Approximate values: calculated results with some random noise added.

The binding energy (positive if they attract) (Cu_Zn(0) + N_O(-1) → Cu_Zn–N_O(-1)) that approximate HSE06 hybrid DFT assigns to a Cu-on-Zn substitution neighboring a N-on-O substitution in wurtzite zinc oxide (P6₃mc, No. 186) is about 0.69 eV.
Density functional theory with approximate HSE06 hybrid DFT puts the binding energy (positive if they attract) (between neutral defects) for a Ge-on-Al substitution neighboring a Ti-on-Al substitution in α-alumina at about 0.0 eV.
Our approximate r2SCAN+rVV10 with HSE06 band edges estimate of the valence offset (film less substrate) for P4/nmm LaCuOSe(100) on P21/m In6S7(001) is -0.14 eV.
For Hg0.625Zn0.375Te/MgTe on MgTe(001), approximate HSE06 + spin-orbit coupling gives the hole barrier from the first layer into the second as 1.12 eV.
The approximate dielectric-dependent hybrid + spin-orbit coupling number for the hole barrier from the first layer into the second of the interface of K₀.₅Na₀.₅NbO₃ with BaTiO₃ on a (001) K₀.₅Na₀.₅NbO₃ substrate is -0.4 eV.
We consider a Zr-on-Sc substitution neighboring interstitial H in cubic scandium oxide (Ia-3, No. 206), for which the approximate HSE06 hybrid DFT metastable transition level below conduction band (+1/0) is about 3.8 eV.
The table lists the approximate HSE06 hybrid DFT segregation energy (from the interior of In0.5Ga0.5P) for nitrogen substituted for arsenic or phosphorus at the interface between In₀.₅Ga₀.₅P and the GaAs(001) substrate (1.56·10¹⁴ at./cm²) as about -0.03 eV.
The value we adopt for the approximate r2SCAN meta-GGA solute-vacancy binding energy (positive if they attract) of V_Al-mediated Ag_Al diffusion in fcc aluminum is about 0.16 eV.
The approximate r2SCAN meta-GGA number for the energy relative to the main interface site (in place of Ga, in the fourth atomic layer of GaAs) of Mg in place of Al or Ga at the interface of Al0.5Ga0.5As on GaAs(001) (1.56×10¹⁴ per cm²) is about 0.02 eV.
